Compound, Symmetry, System, Method, Remark, Formation energy with Fermi level at valence band top (charge +2) [eV]
K₂PdSi₅S₁₂, P1, "point defect K_Si, in the growth regime where the defect forms most readily", ML-r2SCAN+rVV10 with HSE06 band edges, further charges may be stable, 2.10
C₁₀H₁₇BN₄O₅, P2₁, "point defect Oᵢ, in the growth regime where the defect forms most readily", ML-r2SCAN with HSE06 band edges, further charges may be stable, 1.33
ordered ZnS₀.₅Se₀.₅, P4̄m2, "point defect V_Zn, in the growth regime where the defect forms most readily", ML-r2SCAN+rVV10 with HSE06 band edges, further charges may be stable, 1.82
bismuth indate, Pna2₁, "point defect Fe_In, in the growth regime where the defect forms most readily", ML-r2SCAN with HSE06 band edges, further charges may be stable, -1.12